crystal, theory, remark, Ec − EF at the interface [eV]
PdTe(0001)/PrOBr(001) stack, ML-r²SCAN+rVV10 with HSE06 band edges, this method failed a lab check; 4f levels left out, 2.36